amorphous Al0.66Ta0.34O1.84 by ML-r2SCAN with HSE06's shift (remark: a learned potential made the glass; this method failed a lab check) -> predicted Eg (Tauc) 4.97 eV
amorphous Sb15Ge6Te79 by ML-r2SCAN with HSE06's shift (remark: a learned potential made the glass; this method failed a lab check) -> predicted Eg (Tauc) 0.51 eV
amorphous Hf67Si28Al5 oxynitride with 46% N by ML-r2SCAN with HSE06's shift (remark: a learned potential made the glass; this method failed a lab check) -> predicted Eg (Tauc) 3.68 eV
amorphous La0.81Pb0.13W0.06O1.53 by ML-r2SCAN with HSE06's shift (remark: a learned potential made the glass; this method failed a lab check) -> predicted Eg (Tauc) 3.52 eV
amorphous Ca63Si37 oxide by ML-r2SCAN with HSE06's shift (remark: a learned potential made the glass; this method failed a lab check) -> predicted Eg (Tauc) 5.82 eV
amorphous Zr48As18Se27Te7 by ML-r2SCAN with HSE06's shift (remark: a learned potential made the glass; this method failed a lab check) -> predicted Eg (Tauc) 2.25 eV
amorphous hafnium strontium oxynitride (Hf0.87Sr0.13O1.075N0.53) by ML-r2SCAN with HSE06's shift (remark: a learned potential made the glass; this method failed a lab check) -> predicted Eg (Tauc) 3.59 eV
amorphous Ge34Ti16Te50 by ML-r2SCAN with HSE06's shift (remark: a learned potential made the glass; this method failed a lab check) -> predicted Eg (Tauc) 0.77 eV
amorphous Al0.81Sr0.16W0.03O1.47 by ML-r2SCAN with HSE06's shift (remark: a learned potential made the glass; this method failed a lab check) -> predicted Eg (Tauc) 5.12 eV
amorphous aluminum silicon calcium oxynitride (Al0.47Si0.32Ca0.21O0.982N0.382) by ML-r2SCAN with HSE06's shift (remark: a learned potential made the glass; this method failed a lab check) -> predicted Eg (Tauc) 5.12 eV
amorphous Sb0.39Se0.33S0.15As0.13 by ML-r2SCAN with HSE06's shift (remark: a learned potential made the glass; this method failed a lab check) -> predicted Eg (Tauc) 1.10 eV
amorphous Ge0.62Ag0.23S0.15 by ML-r2SCAN with HSE06's shift (remark: a learned potential made the glass; this method failed a lab check) -> predicted Eg (Tauc) 0.30 eV
amorphous Se0.4In0.38As0.22 by ML-r2SCAN with HSE06's shift (remark: a learned potential made the glass; this method failed a lab check) -> predicted Eg (Tauc) 0.84 eV
amorphous Se0.42Ge0.33B0.25 by ML-r2SCAN with HSE06's shift (remark: a learned potential made the glass; this method failed a lab check) -> predicted Eg (Tauc) 1.19 eV
amorphous Zn0.5Ge0.5O1.5 by ML-r2SCAN with HSE06's shift (remark: a learned potential made the glass; this method failed a lab check) -> predicted Eg (Tauc) 3.33 eV
amorphous Al0.69Te0.24La0.07O1.62 by ML-r2SCAN with HSE06's shift (remark: a learned potential made the glass; this method failed a lab check) -> predicted Eg (Tauc) 4.33 eV